A fitted model's guesses for possibly hypothetical materials

Calculations on the interface between amorphous Si₀.₆Dy₀.₄O₁.₅₄N₀.₁₇ and 4H-SiC with ML-r2SCAN with hybrid band edges (remark: a learned potential made the glass; this method failed a lab check; 4f levels left out) yield an electron barrier of 1.79 eV.
Calculations on the interface between amorphous Ta₀.₉Al₀.₁O₁.₇₅N₀.₄₄ and GaAs with ML-r2SCAN with hybrid band edges (remark: a learned potential made the glass; this method failed a lab check) yield an electron barrier of 0.85 eV.
Calculations on the interface between amorphous Dy₀.₇Hf₀.₃O₁.₆₅ and 4H-SiC with ML-r2SCAN with hybrid band edges (remark: a learned potential made the glass; this method failed a lab check; 4f levels left out) yield an electron barrier of 0.17 eV.
Calculations on amorphous CaGeO3 on 4H-SiC with ML-r2SCAN with hybrid band edges (remark: a learned potential made the glass; this method failed a lab check) yield an electron barrier of -0.06 eV.
Calculations on the interface between amorphous Tb₂Ge₂O₇ and monolayer WSe₂ with ML-r2SCAN with hybrid band edges (remark: a learned potential made the glass; this method failed a lab check; 4f levels left out) yield an electron barrier of 1.11 eV.
Calculations on the interface between amorphous SiN₀.₃₆O₁.₄₅ and GaAs with ML-r2SCAN with hybrid band edges (remark: a learned potential made the glass; this method failed a lab check) yield an electron barrier of 3.52 eV.
With ML-r2SCAN with hybrid band edges, we obtain for the interface between amorphous Al₀.₇Nd₀.₃O₁.₅ and 4H-SiC (remark: a learned potential made the glass; this method failed a lab check; 4f levels left out) an electron barrier of 0.89 eV.
With ML-r2SCAN with hybrid band edges, we obtain for amorphous Al0.5Ca0.5O0.91N0.23 on GaN (remark: a learned potential made the glass; this method failed a lab check) an electron barrier of 1.46 eV.
With ML-r2SCAN with hybrid band edges, we obtain for the interface between amorphous BN₀.₃₉O₀.₉₁ and GaN (remark: a learned potential made the glass; this method failed a lab check) an electron barrier of 4.26 eV.
With ML-r2SCAN with hybrid band edges, we obtain for the interface between amorphous Si₀.₆Sr₀.₄Te₀.₉₇N₀.₄₂ and GaN (remark: a learned potential made the glass; this method failed a lab check) an electron barrier of 1.23 eV.
With ML-r2SCAN with hybrid band edges, we obtain for the interface between amorphous B₀.₈Si₀.₂O₁.₃₇N₀.₁₅ and GaN (remark: a learned potential made the glass; this method failed a lab check) an electron barrier of 4.44 eV.
Calculations on the interface between amorphous Ta₀.₆La₀.₄O₁.₈N₀.₂ and GaN with ML-r2SCAN with hybrid band edges (remark: a learned potential made the glass; this method failed a lab check) yield an electron barrier of 1.43 eV.
With ML-r2SCAN with hybrid band edges, after melting in r2SCAN, we obtain for the interface between amorphous La₀.₇Ti₀.₃ON₀.₄₃ and Si (remark: this method failed a lab check) an electron barrier of 1.15 eV.
Calculations on the interface between amorphous Ca₂Y₂O₅ and GaN with ML-r2SCAN with hybrid band edges (remark: a learned potential made the glass; this method failed a lab check) yield an electron barrier of 1.29 eV.
Calculations on the interface between amorphous GaN₀.₂₇O₁.₀₉ and monolayer WS₂ with ML-r2SCAN with hybrid band edges (remark: a learned potential made the glass; this method failed a lab check) yield an electron barrier of -0.26 eV.
Calculations on the interface between amorphous Lu₀.₆P₀.₄O₁.₁₆N₀.₅ and InGaP₂ with ML-r2SCAN with hybrid band edges (remark: a learned potential made the glass; this method failed a lab check) yield an electron barrier of 2.53 eV.
With ML-r2SCAN with hybrid band edges, we obtain for the interface between amorphous Dy₀.₈Zn₀.₂O₁.₄ and monolayer MoSe₂ (remark: a learned potential made the glass; this method failed a lab check; 4f levels left out) an electron barrier of 2.52 eV.
Calculations on the interface between amorphous MgSrO₂ and GaN with ML-r2SCAN with hybrid band edges (remark: a learned potential made the glass; this method failed a lab check) yield an electron barrier of 1.18 eV.
With ML-r2SCAN with hybrid band edges, we obtain for the interface between amorphous ScN₀.₁₄O₁.₂₉ and monolayer MoTe₂ (remark: a learned potential made the glass; this method failed a lab check) an electron barrier of 2.23 eV.
Calculations on the interface between amorphous Y₀.₇Pr₀.₃O₁.₅ and GaP with ML-r2SCAN with hybrid band edges (remark: a learned potential made the glass; this method failed a lab check; 4f levels left out) yield an electron barrier of 1.14 eV.
Calculations on amorphous Si0.9Al0.1O1.95 on monolayer MoS2 with ML-r2SCAN with hybrid band edges (remark: a learned potential made the glass; this method failed a lab check) yield an electron barrier of 3.09 eV.
With ML-r2SCAN with hybrid band edges, we obtain for the interface between amorphous Al₀.₇Ga₀.₃O₁.₅ and Si (remark: a learned potential made the glass; this method failed a lab check) an electron barrier of 0.68 eV.
Calculations on the interface between amorphous Zr₀.₇Nb₀.₃O₁.₃₁N₀.₅₆ and Si₃Ge with ML-r2SCAN with hybrid band edges (remark: a learned potential made the glass; this method failed a lab check) yield an electron barrier of 0.34 eV.
With ML-r2SCAN with hybrid band edges, we obtain for the interface between amorphous Al₀.₅B₀.₅O₁.₂₉N₀.₁₄ and GaN (remark: a learned potential made the glass; this method failed a lab check) an electron barrier of 3.58 eV.